Values estimated by a neural network for known or invented materials (not calculations)

When the BaTiO3/LaScO3 heterojunction (substrate: Ba0.5Sr0.5ZrO3(001)) is calculated with an ML model of a dielectric-dependent hybrid + spin-orbit coupling (remark: this method failed a lab check), the ΔEc (LaScO3 relative to BaTiO3) is 2.67 eV.
We ran ML-r²SCAN+rVV10 on cubic Rb2Te(111)/mullite-type Bi2Al4O9(100), coincidence cell 2 (remark: this method failed a lab check) and found that its work of separation per unit area is 0.67 J m-2.
We ran ML-DFT-r2SCAN on SrGa11Ir3Ru (P2/m) and found that its estimated energy band gap is 0.00 eV.
When amorphous Mg53As24Y18Ti5 oxynitride with 28% N is calculated with an ML model of a learned potential, the density (d) is 3.91 g/cm^3.
We ran ML-r²SCAN+rVV10 on Cs2Sr2SbP (P4mm) and found that its conduction-band effective mass is 0.31 m_0.
We ran ML-DFT-r2SCAN on Ge8TeSeS6 (P3) (remark: without LO-TO splitting) and found that its highest-frequency Γ mode without LO–TO splitting is 325 cm⁻¹.
We ran ML-DD-r²SCANH with spin-orbit coupling on Ca3Ge2O7 (Cmc21) and found that its estimated energy band gap is 5.81 eV.
We ran ML-r²SCAN+rVV10 with HSE06 band edges on orthorhombic Zr3N4(100) contacted by monoclinic NbSe3(001) (remark: this method failed a lab check) and found that its n-SBH is 0.66 eV.
We ran ML-r²SCAN with hybrid band edges on amorphous Nb0.6Si0.4O2.3 in contact with 3C-SiC (remark: a learned potential made the glass; this method failed a lab check) and found that its conduction band offset (Nb0.6Si0.4O2.3 relative to 3C-SiC) is 1.12 eV.
When Y2ZnO4 (Fd-3m) (at 300 K) is calculated with ML-DFT-r2SCAN, the isotopically pure lattice thermal conductivity is 7.7 W m-1 K-1.
We ran ML-r²SCAN+rVV10 on rutile IrO2(110)/tetragonal BaSrTi2O6(110) [perovskite (100)] (remark: this method failed a lab check) and found that its work of separation per unit area is 2.09 J m-2.
When Na2Cd(PO4)F (Pnma) is calculated with ML-DFT-r2SCAN (remark: without LO-TO splitting), the highest-frequency Γ mode without LO–TO splitting is 1114 cm⁻¹.
When HfN(100)/ML Bi2Se3 is calculated with ML-r²SCAN+rVV10, the unrelaxed separation energy per unit area is 2.18 J m-2.
When Hf5Si3 on Si(001), with segregated Zn is calculated with ML-DFT-r2SCAN, the interface energy per unit area is 0.98 J m-2.
When a neutral N vacancy defect in C4H20CaN4As2 (C2/c) (N-rich) is calculated with ML-r²SCAN+rVV10, the E_form is 1.51 eV.
We ran ML-DFT-HSE06 on Ag4Mg3As2O10 (C2/m) and found that its estimated energy band gap is 2.33 eV.